LaLuO3/CaZr0.25Sn0.75O3 on BaZrO3(001) was studied in an ML model of a dielectric-dependent hybrid+SOC (remark: this method failed a lab check), where its hole barrier from the first layer into the second equals 0.89 eV.
a film of a-Dy0.7La0.3O1.5 on In2AsP was studied in ML-r2SCAN with hybrid band edges (remark: a learned potential made the glass; this method failed a lab check; 4f levels left out), where its electron barrier equals 2.72 eV.
cubic C(110) grown on RbYS2(10-14) was studied in ML-r2SCAN+rVV10 with HSE06 band edges, where its valence offset (film less substrate) equals 0.26 eV.
The (110) surface of Cd(OH)2 (space group P21/c) was studied in ML-DFT-r2SCAN, where its ionization energy equals 5.96 eV.